Estimated by a model fitted to DFT

SiC (carborundum) (P6_3mc), vacancy-assisted diffusion of substitutional Hf on Si sites, 4H, q = +1 by surrogate DFT-r2SCAN → migration barrier 5.47 eV
ZrO2 (zirconium(IV) oxide) (P2_1/c), Mn_i diffusion, monoclinic, q = 0 by ML-DFT-r2SCAN → migration barrier 2.52 eV
HfO2 (hafnium(IV) oxide) (Pca2_1), Ni_i diffusion, polar orthorhombic, q = +1 by surrogate DFT-r2SCAN → migration barrier 1.69 eV
Y3Al5O12 (Ia-3d), Co migration by the interstitial mechanism, garnet, charge +2 by estimated DFT-HSE06 → migration barrier 0.74 eV
GeO2 (germanium(IV) oxide) (P4_2/mnm), Sb_i diffusion, rutile, q = +1 by ML-DFT-r2SCAN → migration barrier 0.87 eV
ZnSe (F-43m), P migration by the vacancy mechanism, zinc-blende, on Se's site, paired with a vacancy of Se, charge +1 by estimated DFT-r2SCAN → migration barrier 1.64 eV
Y2O3 (yttrium sesquioxide) (Ia-3), interstitial vanadium diffusion, bixbyite, q = +3 by ML-predicted DFT-r2SCAN → migration barrier 1.87 eV
BeO (beryllium monoxide) (P6_3mc), vacancy-assisted diffusion of substitutional P on O sites, wurtzite, q = +3 by ML-estimated DFT-r2SCAN → migration barrier 2.67 eV
ZnTe (zinc telluride), Be_i diffusion, q = +2 by ML-predicted DFT-HSE06 → migration barrier 0.55 eV
LaAlO3 (lanthanum aluminium oxide) (R-3c), interstitial vanadium diffusion, rhombohedral, q = +2 by ML-estimated DFT-HSE06 → migration barrier 2.02 eV
SnO2 (tin(IV) oxide) (P4_2/mnm), Hf_i diffusion, rutile, q = +3 by surrogate DFT-r2SCAN → migration barrier 1.17 eV
ZnO (P63mc), Ti migration by the interstitial mechanism, wurtzite, charge +4 by estimated DFT-HSE06 → migration barrier 1.46 eV
GaP (F-43m), Pt migration by the interstitial mechanism, zinc-blende, charge +1 by surrogate DFT-r2SCAN → migration barrier 0.55 eV
Al2O3 (C2/m), As migration by the vacancy mechanism, θ-phase, on O's site, paired with a vacancy of O, charge -1 by estimated DFT-r2SCAN → migration barrier 4.2 eV